Surrogate-model predictions

crystal & space group & system & theory & result \\
\hline
4H-SiC & P63mc & P-on-C substitution directly beside interstitial Na & ML-predicted HSE06 & binding energy at E_F = the valence band's top -0.33 eV \\
θ-Al2O3 & - & interstitial Te atom, q = +6 & ML-r2SCAN & rate-limiting migration barrier 3.04 eV \\
monoclinic HfO2 & P2_1/c & interstitial vanadium adjacent to interstitial Cu & estimated hybrid DFT (HSE06) & binding energy for Cu_{i}[+] + vanadium_{i}[+] ⇌ (Cu_{i}-vanadium_{i})[2+] (positive means attraction) 0.23 eV \\